| formula | space group | functional | ωp [eV] |
|---|---|---|---|
| Ti₅AuIn₄ | P4/mmm | ML-r²SCAN | 3.21 |